Surrogate-model predictions for materials that may not exist (not first-principles results):

Na<sub>2</sub>CdOBr<sub>2</sub> [No. 139], (001)-oriented surface; ML-r2SCAN+rVV10; ionization energy 5.67 eV
ZnRh2Ta2O9 [Cmc21], Cu on Zn's site; ML-r2SCAN with HSE06 band edges (remark: further charges may be stable); (-/0) defect level above the top of the valence band 2.19 eV
Ag(110)/PbBr<sub>2</sub>(001); ML-r2SCAN+rVV10 with HSE06 band edges (remark: this method failed a lab check); electron barrier height 0.77 eV
Zr<sub>2</sub>V<sub>3</sub>Si<sub>4</sub> [No. 62], (111)-oriented surface; ML-r²SCAN; surface energy per unit area 2.36 J/m2
CaYSrFeO6 [Pc]; ML-r2SCAN+U; shear modulus 73 GPa
cesium hexafluorotitanate(IV) (Cs<sub>2</sub>TiF<sub>6</sub>) [No. 225], F vacancy defect (Vac<sub>F</sub>), in the growth that favours it most; ML-r2SCAN with HSE06 band edges (remark: further charges may be stable); defect formation energy at mid-gap -1.33 eV
Fe<sub>3</sub>CrO<sub>7</sub> [No. 11], (12-1)-oriented surface, from the bulk band edges; ML-HSE; ionization energy 7.51 eV
W<sub>5</sub>Si<sub>3</sub>(101)/Na<sub>3</sub>Sb(0001); ML-r2SCAN+rVV10 with HSE06 band edges (remark: this method failed a lab check); electron barrier height -0.21 eV
HfTaW [No. 12], (310)-oriented surface; ML-r²SCAN; surface energy per unit area 2.59 J/m2
LaAgSe<sub>2</sub> [No. 9], (101)-oriented surface; ML-r2SCAN+rVV10; surface energy per unit area 0.63 J/m2
interface between TiAl(101) and SrF<sub>2</sub>(110); ML-r2SCAN+rVV10 with HSE06 band edges; electron barrier height 2.55 eV
Ca4OCl6 [P63mc]; ML-HSE; estimated energy band gap 6.68 eV
MgAtCl [C2/m]; ML-r2SCAN+rVV10; effective mass of electrons 0.29 m_0
ordered GaAs<sub>0.75</sub>P<sub>0.25</sub> [No. 215]; ML-r²SCAN; shear modulus 50 GPa
AlP(110)–CrB interface; ML-r²SCAN; interfacial energy 2.21 J/m2
La16InCo2Ru14Au7 [P63/mmc]; ML-r²SCAN; incompressibility 91 GPa
K<sub>2</sub>InGaS<sub>4</sub> [No. 15]; ML-r2SCAN+rVV10 (remark: without LO-TO splitting); highest optical phonon frequency at Γ 393 cm-1
CdCl2·H2O [C2/m]; ML-r2SCAN+rVV10; effective mass of electrons 0.40 m_0
monolayer WSi2N4 on Ga(010); ML-r2SCAN+rVV10 with HSE06 band edges (remark: this method failed a lab check); electron barrier height 1.43 eV
monolayer WSe2 on CoSi2(110); ML-r2SCAN+rVV10 with HSE06 band edges (remark: this method failed a lab check); electron barrier height 0.86 eV
Sr<sub>4</sub>BeCd<sub>6</sub>NiP<sub>8</sub> [No. 139]; ML-r²SCAN; formation energy per atom -0.67 eV atom⁻¹
Hg2Ga2Te5 [Pbcm]; ML-r2SCAN+rVV10; isotopically pure average lattice thermal conductivity at 300 K (r2SCAN, BTE) 0.53 W/m·K
amorphous Ta93Al7 oxide; ML-r2SCAN with HSE06's shift (remark: a learned potential made the glass; this method failed a lab check); estimated Tauc gap 4.69 eV
GdMg<sub>2</sub> [No. 74]; ML-r²SCAN; incompressibility 40.0 GPa
Mg<sub>24</sub>ZrTi<sub>7</sub>P<sub>4</sub>N<sub>28</sub> [No. 160]; ML-HSE; estimated energy band gap 0.73 eV
Mg<sub>6</sub>ZrGa<sub>6</sub>O<sub>17</sub> [No. 2]; ML-r2SCANh; static relative permittivity 11.3
ThHfSi<sub>2</sub>O<sub>8</sub> [No. 119], O vacancy migration, ion charge: -2, path: the easiest; ML-HSE06 on a learned potential's paths; E<sub>mig</sub> 0.89 eV
Ac2MgIrO6 [P-1]; ML-r²SCAN; incompressibility 161 GPa
CoGaSe<sub>3</sub> [No. 62]; ML-r²SCAN; static relative permittivity 11.3
Mo<sub>2</sub>N(001)/GaP(110) junction; ML-r2SCAN+rVV10 (remark: this method failed a lab check); work of interfacial separation 1.98 J/m2
Al<sub>0.0625</sub>Ga<sub>0.9375</sub>As<sub>0.4375</sub>Sb<sub>0.5625</sub>/AlAs<sub>0.125</sub>Sb<sub>0.875</sub>, coherently strained to (001)-oriented InP; ML-HSE06+SOC (remark: this method failed a lab check); conduction band offset (AlAs<sub>0.125</sub>Sb<sub>0.875</sub> relative to Al<sub>0.0625</sub>Ga<sub>0.9375</sub>As<sub>0.4375</sub>Sb<sub>0.5625</sub>) 0.27 eV
amorphous SiO2/HfO2 with an oxide layer of 75% Nb and 25% Be; ML-r²SCAN (remark: a learned potential made the glass; this method failed a lab check; the HfO2 is largely crystalline); threshold voltage shift ΔV<sub>th</sub> -0.119 V